ML-r2SCAN predicts that YRh₂Bi (space group I4/mmm) has a G-modulus of 39.2 GPa.